Surrogate-model predictions for materials that may not exist:

ML-r2SCAN with HSE06 band edges gives the YAu/ZnO(0001) interface (remark: this method failed a lab check) an electron Schottky barrier of -0.50 eV.
ML-r2SCAN with HSE06 band edges gives the Zr3Ir/GaN(10-10) interface (remark: this method failed a lab check) an electron Schottky barrier of 0.78 eV.
ML-r2SCAN with HSE06 band edges gives the CuAl/ZnO(10-10) interface (remark: this method failed a lab check) an electron Schottky barrier of -0.35 eV.
ML-r2SCAN with HSE06 band edges predicts that the NiSb/diamond(001) interface (remark: this method failed a lab check) has an electron Schottky barrier of 4.48 eV.
ML-r2SCAN with HSE06 band edges predicts that the Zr2Ni/ZnSe(001) interface (remark: this method failed a lab check) has an electron Schottky barrier of 0.97 eV.
ML-r2SCAN with HSE06 band edges gives the ErSi/CdS(10-10) interface (remark: this method failed a lab check; 4f levels left out) an electron Schottky barrier of -0.10 eV.
ML-r2SCAN with HSE06 band edges gives the CuGa2/Cd2SeTe(001) interface (remark: this method failed a lab check) an electron Schottky barrier of 0.00 eV.
ML-r2SCAN with HSE06 band edges predicts that MoIr3 on ZnS(001) (remark: this method failed a lab check) has an electron Schottky barrier of 1.31 eV.
ML-r2SCAN with HSE06 band edges predicts that Nb3Te on 3C-SiC(001) (remark: this method failed a lab check) has an electron Schottky barrier of 0.39 eV.
ML-r2SCAN with HSE06 band edges gives Hf2Pd on β-Ga2O3(100) (remark: this method failed a lab check) an electron Schottky barrier of 0.06 eV.
ML-r2SCAN with HSE06 band edges gives the Zr3Si2/4H-SiC(000-1) interface (remark: this method failed a lab check) an electron Schottky barrier of 1.26 eV.
ML-r2SCAN with HSE06 band edges gives the ScP/GaP(001) interface (remark: this method failed a lab check) an electron Schottky barrier of 1.16 eV.
ML-r2SCAN with HSE06 band edges gives the YRh5/6H-SiC(0001) interface (remark: this method failed a lab check) an electron Schottky barrier of 1.12 eV.
ML-r2SCAN with HSE06 band edges predicts that ScRh3 on Si(110), with segregated Ga (remark: this method failed a lab check) has an electron Schottky barrier of 0.61 eV.
ML-r2SCAN with HSE06 band edges predicts that the YC2/InP(001) interface (remark: this method failed a lab check) has an electron Schottky barrier of 0.11 eV.
ML-r2SCAN with HSE06 band edges predicts that the GdSi/AlN(10-10) interface (remark: this method failed a lab check; 4f levels left out) has an electron Schottky barrier of 2.45 eV.